Neural-network predictions for real and hypothetical materials (not first-principles results).

Formula & Symmetry & Functional & Calculated density [g/cm³] \\
\hline
monoclinic Sc₆ZnSe₅ & #12 & ML-DFT-r2SCAN & 4.94 \\
YPt3Si & I4mm & ML-DFT-r2SCAN & 13.1 \\
orthorhombic TiMn₂O₆ & #60 & ML-DFT-HSE06 & 5.02 \\
monoclinic AlSc₅ & #11 & ML-DFT-r2SCAN & 3.00 \\
hexagonal NbY₂O₅ & #194 & ML-DFT-r2SCAN & 5.16 \\
tetragonal Fe₂ZrSiAl₄ & #121 & ML-r2SCAN+rVV10 & 4.79 \\
tetragonal AlGaCuMgTe₄ & #82 & ML-DFT-HSE06 & 4.69 \\
C15H10BrFO3Se & P-1 & ML-r2SCAN+rVV10 & 1.98 \\
orthorhombic SrO₂Si & #63 & ML-DFT-r2SCAN & 3.71 \\
LaPdAs3 & Pnma & ML-DFT-r2SCAN & 7.26 \\
monoclinic Ca₁₆TlSi₇O₃₁F & #6 & ML-PBE0 & 3.55 \\
hexagonal CuZrPd₂ & #194 & ML-DFT-r2SCAN & 9.6 \\
La3Ag3Sn4Rh4 & P-4m2 & ML-DFT-r2SCAN & 8.76 \\
tetragonal BeHfB & #119 & ML-DFT-r2SCAN & 9.7 \\
hexagonal Co₁₂Ca₂As₇ & #174 & ML-DFT-r2SCAN & 7.83 \\
Mg12Ge2H5 & P4mm & ML-DFT-r2SCAN & 2.32 \\
tetragonal Na₂RbSbS₄ & #121 & ML-DFT-r2SCAN & 2.80 \\
triclinic Bi₃AlLa₄F₁₂ & #2 & ML-r2SCAN+U & 6.24 \\
ZnCdSi2P4 & I-4 & ML-DFT-r2SCAN & 3.68 \\
Sc2Ni4SnGe3 & P-4m2 & ML-DFT-r2SCAN & 7.09 \\
Ca4Pd & C2/c & ML-DFT-r2SCAN & 2.48 \\
tetragonal Pd₁₉Cu₇La₈ & #142 & ML-DFT-r2SCAN & 9.6 \\
tetragonal PtRuNi₂ & #119 & ML-DFT-r2SCAN & 13.8 \\
BiPd7Si7GaO32 & Pmm2 & ML-r2SCAN+rVV10 & 5.80 \\